Estimates, from a fitted model

For each compound: ML-estimated average volume per atom [Å³]; ML-estimated characteristic Debye temperature [K]
FeGe2NdO7 = 12.5 437
V4H10Cl8O3N2 = 14.2 292
B2Mn2Re = 9.7 551
K2O17Ti5V = 13.9 462
B6H2Na4O13Ru = 10.7 458
Al2Ba5BrIn2O13Ru = 15.8 344
Br3H3O5STi2Zn2 = 17.0 240
CoH8C7N4Br2 = 12.5 239
TmBAl3 = 16.3 440
GaO6RbSe2 = 15.6 293
AgH5O4P2 = 11.5 259
AlCuLiO11P2 = 13.4 412
BaNaNdO9Si3 = 14.1 433
Rb2Mo2Se3S9F2 = 25 189
Al5O12Sc3 = 9.9 824
As2CaF14H2 = 13.3 223